Within ML-r²SCAN+rVV10, C8H19NO8 (P312) is found to have a hole effective mass mp* of 8.9 m_e. Within ML-DFT (r2SCAN), LuScTa2O8 (lutetium scandium tantalum oxide) (P2, No. 3) is found to have a hole effective mass mp* of 4.0 m_e.